These calculated values have been blurred a little, so none is exact

When substitutional Mg on the Si sublattice paired with a Na interstitial in alpha-quartz SiO2 is calculated with approximate HSE06, the binding energy (attraction positive) for Mg_Si(-1) + Na_i(+1) → Mg_Si–Na_i(0) is 1.8 eV.

When N on Ge's site in germanium is calculated with approximate HSE06, the transition level above valence band (0/-1) is 0.14 eV.

When N at an O site beside Ca on the Zr site in monoclinic ZrO2 (P21/c) is calculated with approximate HSE06 (remark: the host may rearrange around Ca_Zr–N_O(0); Ca_Zr–N_O(-1) has rearranged away from the named sites; the host may rearrange around Ca_Zr–N_O(-1)), the ε(0/-1) above the valence band maximum is 2.22 eV.

When a complex of S at a N site and a V_N vacancy in wurtzite AlN is calculated with approximate HSE06, the E_B (neutral) is 2.19 eV.

We ran approximate HSE06 on the 1NN complex of the Sn-on-Ga substitution with the Si_Ga substitutional defect in wurtzite GaN (remark: at or just beyond a band edge in HSE06) and found that its ε(+2/0) above the valence band maximum is 3.16 eV.

When the As_Si-P_Ge pair in SiGe, ordered as zinc blende (the real alloy is random) is calculated with approximate HSE06 (remark: As_Si–P_Ge(+2) can rearrange into a lower defect; As_Si–P_Ge can rearrange into a lower defect), the +2/+1 level, VBM-referenced is 0.1 eV.

We ran approximate HSE06 on substitutional C on the O site with interstitial H as its nearest neighbour in polar orthorhombic HfO2 and found that its binding energy for all-neutral constituents is 3.82 eV.

We ran approximate HSE06 on the Bi_Si-Si_i pair in diamond cubic Si and found that its (+1/0) level measured from the valence band maximum is 0.37 eV.

When N on O's site next to interstitial H in sinoite (Si2N2O) is calculated with approximate HSE06, the complex binding energy, N_O(-1) + H_i(+1) → N_O–H_i(0) is 3.11 eV.

When C on O's site next to Mg on Ga's site in beta-Ga2O3 (C2/m) is calculated with approximate HSE06, the association energy for C_O(0) + Mg_Ga(-1) → C_O–Mg_Ga(-1) is -1.45 eV.

When the F_i defect in the first coordination shell of Be substituting for Si in 4H-SiC is calculated with approximate HSE06 (remark: Be_Si–F_i can rearrange into a lower defect), the binding energy (positive if they attract) (Be_Si(-1) + F_i(+1) → Be_Si–F_i(0)) is 2.38 eV.

When C occupying one Al site paired with a single Ga atom replacing Al at nearest-neighbour distance in corundum (Al2O3) is calculated with approximate HSE06 (remark: C_Al–Ga_Al(-4) has rearranged away from the named sites; the host may rearrange around C_Al–Ga_Al(-4); C_Al–Ga_Al(-4) may not be converged; the host may rearrange around C_Al(-3)), the complex binding energy for total charge -4 is 2.19 eV.

When substitutional Sn on the In sublattice diffusing with a In vacancy with charge -2 in In2O3 (Ia-3) (bixbyite) is calculated with approximate r2SCAN, the migration barrier (in all three dimensions) is 3.1 eV.

We ran approximate HSE06 on the B_N-Be_B complex in h-BN (remark: B_N–Be_B(+3) may not be converged; B_N(+1) may not be converged) and found that its complex binding energy for total charge +3 is 6.28 eV.

When a complex of a vacant S site and a H_i interstitial in bulk 2H-WS2 is calculated with approximate HSE06, the binding energy of the complex formed via v_S(-1) + H_i(0) → v_S–H_i(-1) is 2.36 eV.

When a vacant O site in the first coordination shell of Ga at a site normally held by Ge in argutite (GeO2) is calculated with approximate HSE06, the binding energy (positive if they attract) (Ga_Ge(-1) + v_O(0) → Ga_Ge–v_O(-1)) is 0.96 eV.